compound  space group  system  functional  remark  result
LaInO3/Sr0.5Pb0.5HfO3 on PrScO3(001)  -  -  an ML model of a dielectric-dependent hybrid + spin-orbit coupling  this method failed a lab check  conduction band step from the first layer to the second layer -0.3 eV
NaBaB9O15  C2/m  -  ML-DFT-r2SCAN  without LO-TO splitting  maximum zone-center phonon frequency (no LO-TO splitting) 1558 cm-1
Ta9Ti3W  C2  -  ML-DFT-r2SCAN  -  shear elastic modulus 58 GPa
(0 1 0)-oriented GeO surface  Pmmn  -  ML-DFT-r2SCAN  -  IP 4.9 eV
Ga0.6875In0.3125P/In0.375Al0.125Ga0.5As0.5625P0.4375 heterostructure, strained to GaAs (001)  -  -  ML-HSE06 + spin-orbit coupling  this method failed a lab check  conduction band step from the first layer to the second layer -0.2 eV
amorphous Ba0.6Nb0.4O1.6 on monolayer MoSe2  -  -  ML-r2SCAN with hybrid band edges  a learned potential made the glass; this method failed a lab check  conduction band step from the semiconductor to the insulator 2.9 eV
TcY on amorphous SiO2  -  -  ML-DFT-r2SCAN  a learned potential made the glass; this method failed a lab check  effective metal work function 3.2 eV
Zn4CrMoC5  Pm-3m  Zn_Mo + Mo_Zn antisite pair, charge: 0  ML-DFT-r2SCAN  -  E_f (close antisite pair) 1.9 eV
Ni2Rh3Sb  P-3m1  -  ML-r2SCAN+rVV10  -  bulk modulus B_0 218 GPa
W3C2  P31m  -  ML-DFT-r2SCAN  -  plasma frequency ω_p 3.9 eV
Nb3SICl6  P3m1  -  ML-DFT-HSE06  -  estimated band-gap energy 1.6 eV
In2Ge2Sb2Te3  P-3m1  -  ML-DFT-r2SCAN  -  E_f -0.2 eV atom⁻¹
Im-3m Ta(110) on P63mc ZnO(11-20)  -  -  ML-r2SCAN+rVV10  this method failed a lab check  interface separation energy 3.0 J/m^2
amorphous Si23.9Mg18O42.4N15.7  -  -  ML-DFT-r2SCAN  a learned potential made the glass  total dielectric constant (electronic + ionic) 8
TaCoNiZn  I-4m2  -  ML-DFT-HSE06  -  estimated band-gap energy 0.0 eV
(1 0 0)-oriented La3Ga3Si surface  Imm2  -  ML-DFT-r2SCAN  -  WF 3.2 eV
monolayer GeSe on NiAl(110)  -  -  ML-r2SCAN+rVV10  -  work of separation without relaxation 1.5 J/m^2
Fm-3m Cu(100) on I4/mmm Ba4As2O(001)  -  -  ML-r2SCAN+rVV10 with HSE06 band edges  this method failed a lab check  E_c − E_F at the interface 0.1 eV
amorphous Bi32.1Ti6.6O61.3  -  -  ML-r2SCAN with HSE06's shift  a learned potential made the glass; this method failed a lab check  estimated optical band gap E_g from the Tauc plot 3.2 eV
V3Ta3Al2  Ia-3d  -  ML-r2SCAN, quasi-harmonic to first order  -  direction-averaged linear expansion coefficient α_L(300 K) computed with the r2SCAN functional 7 ×10⁻⁶ K⁻¹
Ga0.25Al0.75P/In0.25Al0.75As0.5P0.5 heterostructure, strained to GaAs (001)  -  -  ML-HSE06 + spin-orbit coupling  this method failed a lab check  conduction band step from the first layer to the second layer 0.3 eV
GeSe2  P-3m1  Se monovacancy (V_Se), growth conditions most conducive to defect formation  ML-r2SCAN+rVV10 with HSE06 band edges  further charges may be stable  formation energy with the Fermi level at midgap 0.6 eV
amorphous Si29.4B4.8O65.9  -  -  ML-r2SCAN+rVV10  a learned potential made the glass  energy of formation -2.9 eV atom⁻¹
K8W3S7  R-3  -  ML-r2SCAN+rVV10  -  bulk modulus B_0 22 GPa